Estimated by a model fitted to DFT

formula; functional; remark; ideal work of separation [J/m2]
P6₃/mmc AgCoO₂(0001) grown on Cmcm Ta₃N₅(110); ML-r²SCAN+rVV10; -; 1.6
Pm3̄m Ni₃Si(110) grown on P4₁32 Ta₃Al₂C(100); ML-r²SCAN+rVV10; -; 5.1
P6₃/mmc Re(101̄0) grown on I4₁/amd TaBO₄(110); ML-r²SCAN+rVV10; this method failed a lab check: work of separation; 2.1
Pm3̄m RuAl(100) grown on Cmcm ZrSi₂(001); ML-r²SCAN+rVV10; -; 6.1
film of Bi(0001) on B-ended VB₂(0001); ML-r²SCAN+rVV10; this method has passed no lab check, and failed one on pairs that react; 0.9
R3̄m KErTe₂(112̄0) grown on P3̄m1 AgScSe₂(101̄0); ML-r²SCAN+rVV10; -; 0.7
Fd3̄m Bi₂Ru₂O₇(110) grown on Pm3̄n Nb₃Pt(110); ML-r²SCAN+rVV10; -; 4.8
R3̄m Ti₈C₅(011̄2) grown on Fm3̄m SrS(100); ML-r²SCAN+rVV10; this method failed a lab check: work of separation; 0.9
film of Co(0001) on RuO₂(101); ML-r²SCAN+rVV10; this method has passed no lab check, and failed one on pairs that react; 3
Pm3̄m Ti₃AlC(100) grown on P6₃/mmc Lu(0001); ML-r²SCAN+rVV10; -; 3.2
Fm3̄m K₂O(110) grown on Fm3̄m Li₃Sb(110); ML-r²SCAN+rVV10; -; 1.1
Fm3̄m Al(100) grown on I4/mmm Ba₂ZnN₂(001); ML-r²SCAN+rVV10; this method failed a lab check: work of separation; 1.2
I41/a BaMoO4(001) on P-42m AgIn5Se8(001); ML-r²SCAN+rVV10; -; 0.4
P42/mnm IrO2(110) on Fm-3m NdS(100); ML-r²SCAN+rVV10; -; 3.1
Pmmn RuB₂(001) grown on P6/mmm ZrB₂(101̄1); ML-r²SCAN+rVV10; -; 3.3
Pm3̄m TiTc(111) grown on R3̄ CaPdF₆(011̄2); ML-r²SCAN+rVV10; this method failed a lab check: work of separation; 5.8
R3̄m TlSbTe₂(112̄0) grown on Fm3̄m MgSe(100); ML-r²SCAN+rVV10; -; 0.4
P4/nmm BaHfN₂(001) grown on Fd3̄m Co₃O₄(100); ML-r²SCAN+rVV10; -; 2.7
P6₃/mmc Hf₃Al₃C₅(0001) grown on Fm3̄m Co(100); ML-r²SCAN+rVV10; -; 3.5
P3̄m1 HfS₂(0001) grown on P4/nmm LaOF(101); ML-r²SCAN+rVV10; -; 0.4
I4/mcm CuAl2(101) on Im-3m Ta(110); ML-r²SCAN+rVV10; -; 3.7
P63/mcm Ti5Si3(10-10) on Fm-3m Th(110); ML-r²SCAN+rVV10; -; 2.9
film of Ti(0001) on ReO₃(110); ML-r²SCAN+rVV10; this method has passed no lab check, and failed one on pairs that react; 5.2
Pnma TiB(001) grown on I4̄2m Cu₂HgSiTe₄(103); ML-r²SCAN+rVV10; this method failed a lab check: work of separation; 2.4